Estimated by a model fitted to DFT

When Pm-3m Sr3SnO(110) on F-43m InSb(110) is calculated with ML-predicted r2SCAN+rVV10 (remark: this method failed a lab check: work of separation), the W_sep is 0.97 J m-2.

We ran ML-predicted r2SCAN+rVV10 on Ga₄GeO₈(001) with a Ba₃P₄(110) overlayer and found that its W_sep is 1.16 J m-2.

When InGaO₃(101̄2) with a TiSb₂(101) overlayer is calculated with ML-predicted r2SCAN+rVV10 (remark: this method failed a lab check: work of separation), the W_sep is 1.67 J m-2.

We ran ML-predicted r2SCAN+rVV10 on P-3m1 Ni2In3(0001) on I4/mmm Tb2O2Te(103) (remark: this method failed a lab check: work of separation) and found that its W_sep is 0.9 J m-2.

When Sc₂O₂S(0001) with a Bi(0001) overlayer is calculated with ML-predicted r2SCAN+rVV10 (remark: this method failed a lab check: work of separation), the W_sep is 0.26 J m-2.

When CaAg(111) with a TmTl(111) overlayer is calculated with ML-predicted r2SCAN+rVV10, the W_sep is 1.63 J m-2.

We ran ML-predicted r2SCAN+rVV10 on Tb(101̄0) with a Zr₃Te(100) overlayer and found that its W_sep is 2.46 J m-2.

When RbHoO₂(101̄4) with a V₂C(110) overlayer is calculated with ML-predicted r2SCAN+rVV10 (remark: this method failed a lab check: work of separation), the W_sep is 1.89 J m-2.

We ran ML-predicted r2SCAN+rVV10 on LaYO₃(001) with an YAg(110) overlayer (remark: this method failed a lab check: work of separation) and found that its W_sep is 1.95 J m-2.

When LaSn₃(100) with a Mo₂N(001) overlayer is calculated with ML-predicted r2SCAN+rVV10, the W_sep is 2.17 J m-2.

We ran ML-predicted r2SCAN+rVV10 on PtSe₂(0001) with a SrSn₂As₂(0001) overlayer and found that its W_sep is 0.37 J m-2.

We ran ML-predicted r2SCAN+rVV10 on Pd₄Se(001) with an Y₃Ge₄(001) overlayer and found that its W_sep is 3.77 J m-2.

We ran ML-predicted r2SCAN+rVV10 on the Pb(001)/SrSnO₃(001) (orthorhombic perovskite type) interface (remark: this method failed a lab check: a work of adhesion's change between two substrates) and found that its W_sep is 0.81 J m-2.

We ran ML-predicted r2SCAN+rVV10 on Na₂Te(110) with a LaPb₃(100) overlayer (remark: this method failed a lab check: work of separation) and found that its W_sep is 0.71 J m-2.

When PtSn(101̄0) with a NbB₂(101̄1) overlayer is calculated with ML-predicted r2SCAN+rVV10, the W_sep is 1.69 J m-2.

When P63/mmc Co(10-10) on Fm-3m LaSe(100) is calculated with ML-predicted r2SCAN+rVV10, the W_sep is 2.15 J m-2.

We ran ML-predicted r2SCAN+rVV10 on SrTa₄O₁₁(101̄2) with a Mg(101̄0) overlayer (remark: this method failed a lab check: work of separation) and found that its W_sep is 1.36 J m-2.

When P-3m1 PtSe2(0001) on Pm-3m Ti3AlN(111) is calculated with ML-predicted r2SCAN+rVV10, the W_sep is 2.06 J m-2.

We ran ML-predicted r2SCAN+rVV10 on rhombohedral LaAlO₃(011̄2) with a Pt(100) overlayer (remark: this method failed a lab check: work of separation) and found that its W_sep is 1.73 J m-2.

When ZrS₂(0001) with a XeF₂(101) overlayer is calculated with ML-predicted r2SCAN+rVV10, the W_sep is 0.19 J m-2.

We ran ML-predicted r2SCAN+rVV10 on AuBr(001) with a ScAl₃(111) overlayer (remark: this method failed a lab check: work of separation) and found that its W_sep is 0.54 J m-2.

When the Tl(0001)/SiC(110) (zinc blende structure) interface is calculated with ML-predicted r2SCAN+rVV10 (remark: this method failed its lab check), the W_sep is 1.22 J m-2.

When P63/mmc C(0001) on Pm-3m MgAg(111) is calculated with ML-predicted r2SCAN+rVV10, the W_sep is 0.65 J m-2.

We ran ML-predicted r2SCAN+rVV10 on Ag(111) with a Ta₂Ni(110) overlayer and found that its W_sep is 3.38 J m-2.